Please note that all values here are machine-learned estimates of the indicated method's results, not actual calculations or measurements. Some random noise has been added.

Modelling Pt3Sn(111) on InTaO4(010) with 2.0 F atoms per square nanometre between them (remark: this method failed a lab check: a work of adhesion's change between two substrates) with ML-estimated r2SCAN+rVV10, one finds that the work of separation (relaxed separated slabs minus the joined interface, per unit area, with the impurity on its preferred side) is about 1.26 J/m².
Our ML-estimated r2SCAN+rVV10 estimate of the impurity-modified work of separation for Bi(0001) deposited over 1.42 ML of B on NbO(110) (remark: this method has passed no lab check, and failed one on pairs that react) is 1.34 J/m².
With exchange and correlation described by ML-estimated r2SCAN+rVV10, the work of separation after relaxation for In(101) on Al-ended Ta2AlC(0001) with an amount of H equivalent to 0.90 ML between them (remark: this method has passed no lab check, and failed one on pairs that react) is 1.0 J/m².
System: the Au(111)/C49-type TiSi2(111) interface after the addition of 6.8 atoms/nm² of N (remark: not checked against measurements); functional: ML-estimated r2SCAN meta-GGA; interfacial work of separation (both surfaces relaxed, impurity retained by the one that binds it more strongly): 0.83 J/m².
[ML-estimated r2SCAN+rVV10] The relaxed separation work for Pd(001) in contact with SnO2(101) across an interface containing H at an areal density of 8.6 nm^-2 (remark: this method failed a lab check: a work of adhesion's change between two substrates) is 1.4 J/m².
The table lists the ML-estimated r2SCAN meta-GGA film-substrate work of separation (including relaxation, with the impurity remaining on the surface where it is more stable) for the Ta(110)/corundum-type Al2O3(11-20) interface with 4.2 atoms/nm² of N (remark: not checked against measurements) as 2.0 J/m².
Here the work of separation (relaxed separated slabs minus the joined interface, per unit area, with the impurity on its preferred side) for Al(001) in contact with MgO(001) across an interface containing C at a coverage of 0.20 ML (remark: not checked against measurements) is given by ML-estimated r2SCAN meta-GGA as 0.31 J/m².
With ML-estimated r2SCAN+rVV10, the relaxed separation work (lower of the values for leaving the impurity on the film or on the substrate) for the Sb(0001)/La2SiO5(100) boundary decorated with Si at an areal density of 4.8 nm^-2 (remark: this method failed a lab check: a work of adhesion's change between two substrates) is 0.5 J/m².
Next is Ni(001) deposited over 6.7 atoms/nm² of N on N-ended ε-TaN-type TaN(11-21) (remark: this method has passed no lab check, and failed one on pairs that react), where ML-estimated r2SCAN+rVV10 puts the relaxed interfacial work of separation at about 1.8 J/m².
